hexagonal Zr6MoSb2 (space group P-62m, #189)
functional: ML-DFT-r2SCAN
N(EF) with SOC: 0.73 per eV per atom